According to ML-r²SCAN with HSE06 band edges, ZrAl3 on N-terminated diamond(001) (remark: this method failed a lab check) has a hole barrier of 2.08 eV.
At the ML-r²SCAN with HSE06 band edges level, Pd5In3 on ZnSe(001) (remark: this method failed a lab check) shows a hole barrier of 1.17 eV.
At the ML-r²SCAN with HSE06 band edges level, the LaGe/AlGaN2(0001) interface (remark: this method failed a lab check) shows a hole barrier of 3.23 eV.
At the ML-r²SCAN with HSE06 band edges level, the Zr5Ge3/AlN(0001) interface (remark: this method failed a lab check) shows a hole barrier of 3.51 eV.
According to ML-r²SCAN with HSE06 band edges, the AuSb2/BAs(001) interface (remark: this method failed a lab check) has a hole barrier of 0.48 eV.
According to ML-r²SCAN with HSE06 band edges, YAu on c-BN(110) (remark: this method failed a lab check) has a hole barrier of 3.20 eV.
At the ML-r²SCAN with HSE06 band edges level, AuSb2 on Si(110) (remark: this method failed a lab check) shows a hole barrier of 0.44 eV.
At the ML-r²SCAN with HSE06 band edges level, IrSn on BeTe(110) (remark: this method failed a lab check) shows a hole barrier of 0.59 eV.
According to ML-r²SCAN with HSE06 band edges, the TiCu2Al/GaN(10-10) interface (remark: this method failed a lab check) has a hole barrier of 2.46 eV.
According to ML-r²SCAN with HSE06 band edges, CrB on InGaP2(110) (remark: this method failed a lab check) has a hole barrier of 1.07 eV.
At the ML-r²SCAN with HSE06 band edges level, the ScGa/6H-SiC(000-1) interface (remark: this method failed a lab check) shows a hole barrier of 1.91 eV.
At the ML-r²SCAN with HSE06 band edges level, the Pd2As/ZnS(001) interface (remark: this method failed a lab check) shows a hole barrier of 1.60 eV.